Estimates, from a fitted model

# ML-estimated enthalpy of formation ΔH_f [eV per atom]; ML-estimated highest Raman-active frequency [cm-1]; ML-estimated volume per atom [Å³]; ML-estimated thermal conductivity [W/m·K]
Hf$_{2}$MnS$_{5}$: -1.63 356 21.8 2.6
Ge(BiSe$_{2}$)$_{2}$: -0.34 191 26.4 0.76
Ba$_{4}$CO$_{6}$: -2.79 1252 17.56 1.4
Sr3Cd2Si6TeSe16: -0.96 491 26.3 0.52
Ti$_{2}$Zn: -0.16 283 16.27 20
TeCl3: -0.64 340 29.7 0.8
Pt$_{3}$Ir: 0.06 186 14.75 53
Ti3In: -0.19 274 18.08 6.9